Estimated by a model fitted to DFT

ML-estimated r2SCAN meta-GGA predicts that diffusion of interstitial cobalt in gallium(III) phosphide (GaP) (q=+1) has a migration barrier of 0.64 eV. ML-predicted HSE06 hybrid DFT predicts that B on N's site next to Mo on B's site in h-BN (P63/mmc) has a binding energy for neutral defects (positive means attraction) of 3.97 eV. estimated HSE06 hybrid DFT predicts that a tellurium-on-selenium substitution complexed with a native tungsten interstitial (Te$_{\mathrm{Se}}$–W$_{\mathrm{i}}$) in 2H-tungsten diselenide (#194) has a binding energy for neutral defects (positive means attraction) of 0.05 eV. ML-estimated HSE06 hybrid DFT gives a zinc-on-tungsten substitution complexed with a tungsten vacancy defect (ZnW–VW) in 2H-tungsten disulphide (#194) (remark: shallow levels aren't counted) a (-2/-3) level relative to the valence band maximum of 1.23 eV. estimated HSE06 hybrid DFT gives diffusion of interstitial tantalum in IGZO (InGaZnO$_4$) (#10) (ordered crystalline, q=+3) a migration barrier of 1.18 eV. surrogate HSE06 hybrid DFT gives a carbon-on-fluorine substitution complexed with a nitrogen-on-fluorine substitution (CF–NF) in fluorite calcium fluoride (remark: shallow levels aren't counted) a (0/-1) level relative to the valence band maximum of 5.85 eV. surrogate HSE06 hybrid DFT gives Nb on Hf's site next to interstitial F in monoclinic HfO2 (P21/c) a binding energy for Nb$_{\mathrm{Hf}}$[0] + F$_{\mathrm{i}}$[-1] -> (Nb$_{\mathrm{Hf}}$–F$_{\mathrm{i}}$)[-1] (positive means attraction) of 0.14 eV. ML-predicted HSE06 hybrid DFT gives a germanium-on-zirconium substitution complexed with an yttrium-on-zirconium substitution (GeZr–YZr) in zircon-type ZrSiO$_4$ (remark: shallow levels aren't counted) a (+1/0) level's depth below the conduction band minimum of 6.36 eV.